* Ta₃Ag₉Te₄Se₈ (P3̄, #147), Ag_Ta, defect formation energy minimized over growth conditions: ML-r²SCAN+rVV10 with HSE06 band edges (remark: further charges may be stable) formation energy (E_F = E_g/2) 1.66 eV
* TmV₃O₉ (C2/c, #15): ML-r²SCAN ε_∞ 3.50
* a-Ge₀.₂₁Sb₀.₁₆P₀.₀₆Se₀.₅₇: ML-r²SCAN+rVV10 (remark: a learned potential made the glass) tensile modulus 18.9 GPa
* a-Lu₀.₅₅Ti₀.₂₃Sn₀.₂₂O₁.₇₂₅: ML-r²SCAN+rVV10 (remark: a learned potential made the glass) mass density (ρ) 7.61 g/cm^3
* (112̄1)-oriented ScPd₅ surface (P6/mmm, #191): ML-r²SCAN work function Φ 4.67 eV
* Zr₄V₁₂CoIr₂Pt₃ (P3m1, #156): ML-r²SCAN estimated band gap 0.00 eV
* ScMoSi (Pnma): ML-r²SCAN estimated band gap 0.00 eV
* Y2CrFe (R3m): ML-r²SCAN electrical resistivity at 300 K 86 μΩ·cm
* CaAu₅/CdTe(001) contact: ML-r²SCAN with HSE06 band edges (remark: this method failed a lab check) electron Schottky barrier 0.08 eV
* NbO(AsO₄) (Pnma, #62), (001) surface plane: ML-r²SCAN ionization energy 8.28 eV
* Li₅MnCdAs₂P (P2₁, #4): ML-r²SCAN estimated band gap 1.28 eV
* a-B₀.₄₉Al₀.₄₅Ge₀.₀₆O₁.₅₃: ML-r²SCAN+rVV10 (remark: a learned potential made the glass) mass density (ρ) 2.62 g/cm^3
* Ba₅H₁₃C₅O₅ (Pmc2₁, #26): ML-r²SCAN+rVV10 electron effective mass m* 2.29 m_e
* a-As₀.₁₂Sb₀.₂₃Te₀.₂₃Se₀.₄₂: an ML model of a learned potential mass density (ρ) 5.20 g/cm^3
* K3Mn2I2Cl5 (I-4c2): ML-r²SCAN+U+rVV10 electron effective mass m* 3.2 m_e
* GaUCl₆ (C2/m, #12): ML-r²SCAN+rVV10 m_h* 1.34 m_e
* Al2Ir4RuAu (C2): ML-r²SCAN incompressibility 265 GPa
* ZrTaNb₄ (C2/m, #12): ML-r²SCAN rigidity modulus 26.7 GPa
* Pt with Bi in solid solution (650 K): ML-r²SCAN free energy of grain boundary segregation -0.70 eV
* Fm-3m Mg2Si(111) on Pnnm CrB4(101): ML-r²SCAN+rVV10 (remark: this method failed a lab check) work of separation 1.64 J m⁻²
* C₁₈H₁₆N₂S₂ (P2₁/c, #14): ML-r²SCAN+rVV10 incompressibility 11.9 GPa
* amorphous Y40Hf36Mo19Al5 oxide: ML-r²SCAN+rVV10 (remark: a learned potential made the glass) ΔE_f -3.46 eV/atom
* Zn₄Ge₂O (I4/mmm, #139): ML-r²SCAN rigidity modulus 28.8 GPa
* a-Hf₀.₇₁Ta₀.₂₄B₀.₀₅O₂.₀₉₅: ML-r²SCAN (remark: a learned potential made the glass) static dielectric constant ε_0 18.4